# Machine-learning estimates for known or invented materials

We ran ML-r²SCAN on Hg1 Tl1 Tm2 in Pm-3m and found that its mean sound velocity v_m is 1.71 km/s. We ran ML-r²SCAN on Cu1 Sc2 Si2 W1 in P-1 and found that its mean sound velocity v_m is 3.87 km/s. When Cr1 In3 Se2 in R32 is calculated with ML-r²SCAN+rVV10, the mean sound velocity v_m is 1.90 km/s. We ran ML-r²SCAN on Mg1 W2 in Fmmm and found that its mean sound velocity v_m is 2.91 km/s. When Cu1 Ge1 S7 Sm3 in P6_3 is calculated with ML-r²SCAN, the mean sound velocity v_m is 2.93 km/s. We ran ML-r²SCAN on silicon monoselenide in P6_3/mmc and found that its mean sound velocity v_m is 2.60 km/s. When Ge2 Mg3 Sr1 in C2/m is calculated with ML-r²SCAN, the mean sound velocity v_m is 3.33 km/s. We ran ML-r²SCAN on AlV10Ga2Si3 in P-62m and found that its mean sound velocity v_m is 4.36 km/s. We ran ML-r²SCAN on lead scandium antimonate in C2 and found that its mean sound velocity v_m is 3.00 km/s. When niobium monochloride in P-62m is calculated with ML-r²SCAN, the mean sound velocity v_m is 2.28 km/s. We ran ML-r²SCAN on Ge6 Mo6 Ni3 Pt11 in Pmn2_1 and found that its mean sound velocity v_m is 2.67 km/s. We ran ML-r²SCAN+U on Co1 F6 Mn1 Ni1 in Immm and found that its mean sound velocity v_m is 3.20 km/s. When As2 Co1 O6 in P-31m is calculated with ML-r²SCAN+U, the mean sound velocity v_m is 4.44 km/s. We ran ML-r²SCAN+rVV10 on Ba1 S4 Sn3 in Cm and found that its mean sound velocity v_m is 2.06 km/s. We ran ML-r²SCAN on Al1 Hf2 Ta1 in Cmcm and found that its mean sound velocity v_m is 2.52 km/s. We ran ML-r²SCAN on Sr2ZnSe3 in Pnma and found that its mean sound velocity v_m is 2.54 km/s.